Output of a DFT surrogate for known or invented materials.

At the ML-r2SCAN level, glassy Mg0.3Y0.29Hf0.22La0.19O1.46 (remark: a learned potential made the glass) shows a static dielectric constant ε0 of 18.8.
According to ML-r2SCAN, amorphous Si86Al14 oxynitride with 30% N (remark: a learned potential made the glass) has an energy of formation (E_form) of -2.28 eV per atom.
At the ML-r2SCAN level, the (110) surface plane of Hf2CuSn4 (Cmcm) shows a surface energy per unit area of 1.06 J/m2.
At the ML-r2SCAN+rVV10 level, the selenium–magnesium anti-site defect pair in ordered MgSe0.5S0.5 (Pmma) (charge: 0) shows a swap energy ΔE_swap for two nearby atoms of 6.00 eV.
According to ML-r2SCAN, the (230) surface plane of Ag2CdSiSe3S (Pmn21) has a surface energy per unit area of 0.25 J/m2.
At the ML-r2SCAN level, Ag2Pt2O7 (Fd-3m) shows an enthalpy of formation of -0.40 eV per atom.
According to ML-r2SCAN+rVV10, Fm-3m TbTe(100) on P4/mmm FePt(001) (remark: this method failed a lab check) has an interface separation energy of 2.57 J/m2.
According to ML-r2SCAN, melt-quenched amorphous Co34Ni44Zr22 (remark: a learned potential made the glass) has a formation energy relative to the pure elements of -0.15 eV per atom.
According to ML-r2SCAN+rVV10, a Li(110)/Pd2Si(11−21) stack (remark: this method failed a lab check) has a work of interfacial separation per unit area of 2.33 J/m2.
According to ML-r2SCAN, the (010) surface plane of CaTa6O16 (Amm2) (from the bulk band edges) has an E_vac − E_VBM of 6.94 eV.
According to ML-r2SCAN, Sc2Zn5Al (Amm2) has a bulk modulus B of 88 GPa.
At the ML-HSE06 level, K3Mg(CO3)2F (Fd-3) shows an electronic contribution to the dielectric constant of 2.22.
According to ML-r2SCAN+rVV10 with HSE06 band edges, a Fm-3m KF(100)/P42/mnm TiO2(100) junction has a valence band offset (KF relative to TiO2) of 0.19 eV.
At the ML-r2SCAN+rVV10 level, an isolated Se solute atom in Bi (R-3m) shows a solution enthalpy referenced to the pure solute element of -0.08 eV.
At the ML-r2SCAN level, a WMg/a-ZrO2 gate stack (remark: a learned potential made the glass) shows an unrelaxed Wad of 2.18 J/m2.
According to ML-r2SCAN, Mn6Fe (I4/mmm) has a bulk modulus B of 85 GPa.
According to ML-r2SCAN+U, the (111) surface plane of NiIn2SiO6 (P21/c) has an E_vac − E_VBM of 6.45 eV.
According to an ML model of a dielectric-dependent hybrid with spin–orbit coupling, Ca0.5Pb0.5Zr0.75Sn0.25O3/Ba0.5Sr0.5HfO3 on SrSn0.75Ti0.25O3(001) (remark: this method failed a lab check) has a conduction band offset (Ba0.5Sr0.5HfO3 relative to Ca0.5Pb0.5Zr0.75Sn0.25O3) of 0.12 eV.
According to ML-r2SCAN+rVV10, P63/mmc TaS2(0001)/R3m MoS2(0001) (remark: this method failed a lab check) has an interface separation energy of 0.33 J/m2.
At the ML-r2SCAN+D4 level, ordered Sn0.4Ge0.6Te2 (Pnnm) shows a bulk modulus B of 18.8 GPa.
At the ML-r2SCAN level, an amorphous SiO2/HfO2 gate stack with 75% Ge–25% Pr oxide dipole layer (remark: a learned potential made the glass; this method failed a lab check; the HfO2 is largely crystalline) shows a threshold voltage shift of -0.215 V.
According to ML-r2SCAN, Sn2Ge2O7 (P-1) (remark: without LO-TO splitting) has a highest optical phonon frequency at Γ of 898 cm^-1.
According to ML-r2SCAN+U, CaBi(CO3)2 (R-3) (at T = 300 K) has a lattice contribution to thermal conductivity in the isotopically pure limit of 1.98 W/m-K.
At the ML-r2SCAN level, NpHfN2Te (P21/m) shows a conduction-band effective mass of 6.4 m_0.
According to ML-r2SCAN, Hf3Fe2Co (P4/mmm) has an ωp of 3.95 eV.
At the ML-HSE06 level, Sc10Tl4O3 (I4/mmm) shows an estimated energy band gap of 0.00 eV.
According to an ML model of a dielectric-dependent hybrid with spin–orbit coupling, the PbSn0.5Ti0.5O3/NaNbO3 interface, strained to AgTaO3 (001) (remark: this method failed a lab check) has a conduction band offset (NaNbO3 relative to PbSn0.5Ti0.5O3) of -0.70 eV.
According to ML-r2SCAN, a Mo3Ga/a-Al2O3 gate stack (remark: a learned potential made the glass; this method failed a lab check) has an effective work function of 4.07 eV.
According to ML-r2SCAN+rVV10, the (110) surface of TiAg3Te7 (I4mm) has a surface energy per unit area of 0.39 J/m2.
At the ML-HSE06 with spin–orbit coupling level, the Al0.5625Ga0.4375As0.9375Sb0.0625/InAlP (87.5% In) interface, strained to InP (001) (remark: this method failed a lab check) shows a conduction band offset (In0.875Al0.125P relative to Al0.5625Ga0.4375As0.9375Sb0.0625) of -0.27 eV.
According to ML-r2SCAN, the neutral V_Hf defect in Hf3SiO8 (I-42m) (under hafnium-rich conditions) has an E_form of 16.18 eV.
At the ML-r2SCAN level, RbTl(SeH)2 (I-42d) shows an enthalpy of formation of -0.52 eV per atom.